Rough figures, taken from calculations and perturbed at random

Compound	Symmetry	Case	Functional	Remark	Result
wurtzite AlN	P63mc	Hf_Al-Si_Al complex	approximate HSE06	the host may rearrange around Hf_Al–Si_Al(-2)	-1/-2 charge-state transition energy above the VBM 5.81 eV
4H-SiC	-	Ti on Si's site	approximate HSE06	-	0/-1 charge-state transition energy above the VBM 2.98 eV
α-quartz SiO2	-	nearest-neighbour pair of Mg substituting for Si and a single P atom replacing Si	approximate HSE06	the host may rearrange around Mg_Si–P_Si(+2); the host may rearrange around Mg_Si(+1); a lower state of Mg_Si(+1) may be missing	energy gain upon Mg_Si(+1) + P_Si(+1) → Mg_Si–P_Si(+2) 0.18 eV
monoclinic ZrO2	P21/c	vacancy of Zr next to interstitial H	approximate HSE06	the host may rearrange around v_Zr–H_i(0); the host may rearrange around v_Zr(0); v_Zr can rearrange into a lower defect	neutral binding energy 4.67 eV